Crystal & Symmetry & Theory & Optical constant n at 589 nm \\
\hline
CsNpNbO6 (cesium neptunium niobium oxide) & #74 & ML-r2SCAN shifted to the HSE06 gap & 2.20 \\